Neural-network predictions (not simulated directly)

Pb3GeO5 (space group #4), As at the Ge position, in the growth that favours it most by ML-r²SCAN with HSE06 band edges (remark: further charges may be stable) → defect formation enthalpy with the Fermi energy at midgap -0.11 eV
ordered Cd0.75Hg0.25Te (space group #215), Li at the Cd position, in the growth that favours it most by ML-r²SCAN+rVV10 with HSE06 band edges (remark: further charges may be stable) → defect formation enthalpy with the Fermi energy at midgap 0.29 eV
CuMgInTe3 (space group C2221), interstitial H by an ML model of the study of a defect (r²SCAN+rVV10, against HSE06's band edges) (remark: further charges may be stable) → defect formation energy E_f (E_F at midgap, most favorable chemical potentials) 1.82 eV
Tl3TaTe4 (space group I-43m), Ta vacancy, in the growth that favours it most by ML-r²SCAN+rVV10 with HSE06 band edges (remark: further charges may be stable) → defect formation enthalpy with the Fermi energy at midgap 1.25 eV